Task: estimate the ML-r2SCAN+rVV10 result for BaGa3I10Br [R3].
Answer: hole mass 4.0 m_e

Q: What does ML-r2SCAN give for HSrInO3 [P21/c]?
A: The hole mass is 3.9 m_e.

Task: estimate the ML-r2SCAN result for SbOF3 [P212121].
Answer: hole mass 8.9 m_e

Q: What does ML-r2SCAN give for BaSr3MgSnF14 [P-31c]?
A: The hole mass is 17.6 m_e.

Task: estimate the ML-r2SCAN+rVV10 result for TaRhO4 [Cmce].
Answer: hole mass 2.02 m_e

Task: estimate the ML-r2SCAN+rVV10 result for Ca2GeSe4 [Pnma].
Answer: hole mass 1.43 m_e

Q: What does ML-HSE06 with spin-orbit coupling where it matters, averaged at 300 K, over all directions give for La3InGa2N6 [Cc]?
A: The mean hole mass in HSE06 is 1.43 mₑ.

Task: estimate the ML-r2SCAN+rVV10 result for K2NaTlI4 [P2/m].
Answer: hole mass 1.61 m_e

Task: estimate the ML-r2SCAN+U result for Sr3Cr2O8 [P-1].
Answer: hole mass 7.1 m_e

Task: estimate the ML-r2SCAN+rVV10 result for MnSn2PbI10 [Imm2].
Answer: hole mass 1.04 m_e

Q: What does ML-r2SCAN give for CsYbAs2O7 [P21/c]?
A: The hole mass is 20.8 m_e.

Task: estimate the ML-r2SCAN+rVV10 result for SbC2N2F5 [Pna21].
Answer: hole mass 10.3 m_e

Task: estimate the ML-r2SCAN+U result for Ni2Ge3O8 [C2/m].
Answer: hole mass 4.4 m_e

Q: What does ML-r2SCAN give for Li2CeTiTl2O8 [P3]?
A: The hole mass is 3.18 m_e.

Q: What does ML-r2SCAN+U give for Ho8Cr7WO32 [I222]?
A: The hole mass is 9.0 m_e.

Q: What does ML-r2SCAN give for Ca2RhH5 [I4mm]?
A: The hole mass is 1.05 m_e.